Rb3NaTh2S6 (C2/m)
functional: ML-r2SCAN
Debye temperature from the mean phonon frequency: 286 K

CsKAgNbS4 (I-4)
functional: ML-r²SCAN+rVV10
Debye temperature from the mean phonon frequency: 319 K

PtSbSe (P2$_{1}$3, No. 198)
functional: ML-r2SCAN
Debye temperature from the mean phonon frequency: 247 K

Sr$_{2}$YMnS$_{5}$ (Cmc2$_{1}$, No. 36)
functional: ML-r2SCAN
Debye temperature from the mean phonon frequency: 340 K

Bi$_{2}$CuNO$_{8}$ (Cmmm, No. 65)
functional: ML-r2SCAN
Debye temperature from the mean phonon frequency: 732 K

SbCoIrO$_{6}$ (P4$_{2}$nm, No. 102)
functional: ML-r²SCAN+U
Debye temperature from the mean phonon frequency: 753 K

Cu$_{2}$Zn$_{2}$O$_{3}$ (Cmc2$_{1}$, No. 36)
functional: ML-r2SCAN
Debye temperature from the mean phonon frequency: 544 K

Mg$_{3}$Nb$_{2}$Ag$_{2}$Te$_{2}$S$_{6}$ (Pca2$_{1}$, No. 29)
functional: ML-r²SCAN+rVV10
Debye temperature from the mean phonon frequency: 375 K

Hf$_{2}$ZrPd$_{4}$Sn$_{4}$ (I-42m, No. 121)
functional: ML-r2SCAN
Debye temperature from the mean phonon frequency: 269 K

LaTmFeCoO6 (Pnma)
functional: ML-r²SCAN+U
Debye temperature from the mean phonon frequency: 649 K

VFeSi (Pnma, No. 62)
functional: ML-r2SCAN
Debye temperature from the mean phonon frequency: 516 K

Ba(HSeO$_{4}$)$_{2}$ (P2$_{1}$/c, No. 14)
functional: ML-r2SCAN
Debye temperature from the mean phonon frequency: 1107 K

Ba$_{4}$Hf$_{2}$TiGe$_{2}$Se$_{14}$ (C2/m, No. 12)
functional: ML-r²SCAN+rVV10
Debye temperature from the mean phonon frequency: 252 K

Rb$_{3}$LaSb$_{2}$ (P-3m1, No. 164)
functional: ML-r2SCAN
Debye temperature from the mean phonon frequency: 142 K

Ba2Np2O7 (P21/m)
functional: ML-r2SCAN
Debye temperature from the mean phonon frequency: 515 K

Ac3AuO6 (P21)
functional: ML-r2SCAN
Debye temperature from the mean phonon frequency: 506 K